Surrogate-model predictions

* SiC, interstitial Ti atom with charge +4, 4H: ML-estimated r2SCAN migration barrier 2.33 eV